Machine-learning estimates, not calculations

Calculations on CoPt(101) deposited on TiO$_{2}$(101) (P4$_{2}$/mnm) with ML-r2SCAN+rVV10 (remark: this method failed a lab check: work of separation) yield a work of separation of 1.72 J/m^2.